# A fitted model's guesses

[ML-r²SCAN] largely disordered Tl3Ni on amorphous Al2O3 (remark: a learned potential made the glass): unrelaxed work of separation = 0.4 J/m²
[ML-r²SCAN] a-Al2O3 with a WRu overlayer (remark: a learned potential made the glass): unrelaxed work of separation = 2.0 J/m²
[ML-r²SCAN] Mn3Sr on amorphous Al2O3 (remark: a learned potential made the glass): unrelaxed work of separation = 2.0 J/m²
[ML-r²SCAN] Ti3Al on amorphous Al2O3 (remark: a learned potential made the glass): unrelaxed work of separation = 2.9 J/m²
[ML-r²SCAN] a-SiO2 with a Pt3Fe overlayer (remark: a learned potential made the glass): unrelaxed work of separation = 0.5 J/m²
[ML-r²SCAN] a-SiO2 with a Ni3Pb overlayer (remark: a learned potential made the glass): unrelaxed work of separation = 0.1 J/m²
[ML-r²SCAN] a-SiO2 with a Mg3Au overlayer (remark: a learned potential made the glass): unrelaxed work of separation = 1.2 J/m²
[ML-r²SCAN] a-SiO2 with a WSi overlayer (remark: a learned potential made the glass): unrelaxed work of separation = 0.5 J/m²
[ML-r²SCAN] a-Al2O3 with a crystalline W3Nb overlayer, interfacial oxygen 4.5 nm⁻² (remark: a learned potential made the glass): unrelaxed work of separation = 2.1 J/m²
[ML-r²SCAN] a-ZrO2 with a Si3In overlayer (remark: a learned potential made the glass): unrelaxed work of separation = 1.5 J/m²
[ML-r²SCAN] a-Al2O3 with a crystalline V3MoN4 overlayer (remark: a learned potential made the glass): unrelaxed work of separation = 1.3 J/m²
[ML-r²SCAN] a-HfSiO4 with a largely disordered LuAl overlayer, interfacial oxygen 4.5 nm⁻² (remark: a learned potential made the glass): unrelaxed work of separation = 2.8 J/m²
[ML-r²SCAN] Ag3Zr on amorphous Al2O3 (remark: a learned potential made the glass): unrelaxed work of separation = 0.9 J/m²
[ML-r²SCAN] a-Al2O3 with a CrFe overlayer, interfacial oxygen 7 nm⁻² (remark: a learned potential made the glass): unrelaxed work of separation = 1.8 J/m²
[ML-r²SCAN] SrPt on amorphous SiO2 (remark: a learned potential made the glass): unrelaxed work of separation = 1.7 J/m²
[ML-r²SCAN] Pd3W on amorphous HfO2 (remark: a learned potential made the glass): unrelaxed work of separation = 1.3 J/m²
[ML-r²SCAN] a-ZrO2 with a Cu3Tc overlayer, interfacial oxygen 7 nm⁻² (remark: a learned potential made the glass): unrelaxed work of separation = 2.7 J/m²
[ML-r²SCAN] a-HfSiO4 with a W3In overlayer, interfacial oxygen 4.5 nm⁻² (remark: a learned potential made the glass): unrelaxed work of separation = 1.3 J/m²
[ML-r²SCAN] a-ZrO2 with a largely disordered CuNb overlayer (remark: a learned potential made the glass): unrelaxed work of separation = 3.2 J/m²
[ML-r²SCAN] largely disordered RuTl on amorphous Al2O3 (remark: a learned potential made the glass): unrelaxed work of separation = 0.6 J/m²
[ML-r²SCAN] a-HfO2 with a Sr3W overlayer (remark: a learned potential made the glass): unrelaxed work of separation = 2.6 J/m²
[ML-r²SCAN] a-ZrO2 with a Mg3Be overlayer (remark: a learned potential made the glass): unrelaxed work of separation = 2.1 J/m²
[ML-r²SCAN] a-HfO2 with a Pt3Ru overlayer (remark: a learned potential made the glass): unrelaxed work of separation = 1.6 J/m²
[ML-r²SCAN] a-HfSiO4 with a crystalline W3TaC4 overlayer (remark: a learned potential made the glass): unrelaxed work of separation = 1.0 J/m²
[ML-r²SCAN] a-HfO2 with a SbSi overlayer, interfacial oxygen 7 nm⁻² (remark: a learned potential made the glass): unrelaxed work of separation = 2.7 J/m²
[ML-r²SCAN] a-HfSiO4 with a ReV overlayer (remark: a learned potential made the glass): unrelaxed work of separation = 2.0 J/m²
[ML-r²SCAN] a-HfSiO4 with a Ca3Au overlayer (remark: a learned potential made the glass): unrelaxed work of separation = 2.5 J/m²
[ML-r²SCAN] a-HfO2 with a crystalline RuAlC2 overlayer, interfacial oxygen 4.5 nm⁻² (remark: a learned potential made the glass): unrelaxed work of separation = 3.3 J/m²
[ML-r²SCAN] YSi3 on amorphous HfSiO4 (remark: a learned potential made the glass): unrelaxed work of separation = 1.3 J/m²
[ML-r²SCAN] a-SiO2 with an AlSb overlayer (remark: a learned potential made the glass): unrelaxed work of separation = 0.8 J/m²
[ML-r²SCAN] a-HfO2 with a crystalline V3WN4 overlayer (remark: a learned potential made the glass): unrelaxed work of separation = 2.0 J/m²
[ML-r²SCAN] a-Al2O3 with a crystalline Hf3YN4 overlayer, interfacial oxygen 2 nm⁻² (remark: a learned potential made the glass): unrelaxed work of separation = 3.7 J/m²